Machine-learning estimates for materials that may not exist (not first-principles results).

[ML-r2SCAN+rVV10] SrPtSi₂(110) slab (space group Cmcm): electron work function = 2.76 eV
[ML-DFT (r2SCAN)] La₂MnAl₄Si₃ (space group P4̄m2): estimated VBM–CBM gap = 0.00 eV
[ML-r2SCAN with HSE06's shift] melt-quenched amorphous Hf₁₆.₅Ba₁₂.₈Zr₈.₃O₆₂.₄ (remark: a learned potential made the glass; this method failed a lab check): estimated Eg (Tauc) = 5.34 eV
[ML-DFT (r2SCAN)] (W,Nb)Ox-inserted amorphous SiO₂/HfO₂ (inserted cations: 50% W, 50% Nb) (remark: a learned potential made the glass; this method failed a lab check; the HfO2 is largely crystalline): threshold-voltage change (ΔVTH) = -0.211 V